Estimated by a model fitted to DFT

crystal; theory; remark; W_sep [J/m2]
Pnma LaRhO3(001) on Fd-3m Co3O4(110); ML-predicted r²SCAN+rVV10; -; 2.7
Au(001) on SrMoO4(001) (scheelite structure); ML-predicted r²SCAN+rVV10; this method failed a lab check: a work of adhesion's change between two substrates; 0.6
LaPt₂ (100)/MoN (101̄0); ML-predicted r²SCAN+rVV10; -; 2.9
Hf (101̄0)/IrGe (001); ML-predicted r²SCAN+rVV10; -; 4.3
CaSO₄ (100)/Li₂S (111); ML-predicted r²SCAN+rVV10; -; 0.4
SrSn (001)/LaRu₂ (111); ML-predicted r²SCAN+rVV10; -; 1.7
Cu₂SnTe₃ (121)/TiSb₂ (112); ML-predicted r²SCAN+rVV10; -; 1.2
CoSi₂ (111)/K₂HgO₂ (001); ML-predicted r²SCAN+rVV10; this method failed a lab check: work of separation; 0.6
Lu (101̄0)/Pb₂OClF (010); ML-predicted r²SCAN+rVV10; this method failed a lab check: work of separation; 1.3
RuB₂ (110)/La₂TiO₅ (100); ML-predicted r²SCAN+rVV10; this method failed a lab check: work of separation; 2.1
Ti₂C (111)/CaTi₂O₄ (010); ML-predicted r²SCAN+rVV10; -; 4.3
P4/mmm NbIr(100) on Pnma LaYO3(100); ML-predicted r²SCAN+rVV10; this method failed a lab check: work of separation; 2
Cr (110) on a Ti-terminated 211 MAX-structured Ti₂SnC (0001) substrate; ML-predicted r²SCAN+rVV10; this method has passed no lab check, and failed one on pairs that react; 4.5
WN (101̄0)/BaSnF₆ (112̄0); ML-predicted r²SCAN+rVV10; this method failed a lab check: work of separation; 0.6
Ag₃Sn (100)/PrB₆ (111); ML-predicted r²SCAN+rVV10; -; 1.3
YPt₂ (110)/Ta₄AlC₃ (0001); ML-predicted r²SCAN+rVV10; -; 4.2
I4/mmm Hf3Te2(001) on Fd-3m LiZn(111); ML-predicted r²SCAN+rVV10; -; 0.7
Fm-3m Rh(100) on Cmcm ZrTe5(010); ML-predicted r²SCAN+rVV10; -; 1.9
Ba₂PdF₆ (100)/Li₃TaO₄ (001); ML-predicted r²SCAN+rVV10; -; 1
Cu₃TaSe₄ (100)/cubic C (100); ML-predicted r²SCAN+rVV10; -; 1.3
Ag (111) on a TiAl-terminated antiperovskite-structured Ti₃AlC (001) substrate; ML-predicted r²SCAN+rVV10; this method has passed no lab check, and failed one on pairs that react; 2.4
BaCu₂O₂ (100)/MgNb₂O₆ (100); ML-predicted r²SCAN+rVV10; -; 1.7
Pt₂Ge₃ (001)/Co₂FeAl (111); ML-predicted r²SCAN+rVV10; -; 3.6
RhF₃ (0001)/SiC₂N₄ (111); ML-predicted r²SCAN+rVV10; -; 1.5
Ta (110) on a MnP-structured NiSi (210) substrate; ML-predicted r²SCAN+rVV10; this method has passed no lab check, and failed one on pairs that react; 4.2
Ta₅B₆ (010)/Ti₈C₅ (011̄5); ML-predicted r²SCAN+rVV10; -; 4.5
Cu₃Sn (001)/CaHBr (001); ML-predicted r²SCAN+rVV10; this method failed a lab check: work of separation; 0.2
Y₂BiO₂ (101)/TiRu (100); ML-predicted r²SCAN+rVV10; -; 2.3
Mo₂N (001)/CsPbF₃ (100); ML-predicted r²SCAN+rVV10; this method failed a lab check: work of separation; 1
Ti₂AlN (0001)/Nb₃Pt (111); ML-predicted r²SCAN+rVV10; -; 4.4
Ni(001) on Ga2O3(0001) (corundum structure); ML-predicted r²SCAN+rVV10; this method failed a lab check: a work of adhesion's change between two substrates; 1.9
AuSn (101̄0)/IrO₂ (110); ML-predicted r²SCAN+rVV10; -; 1.6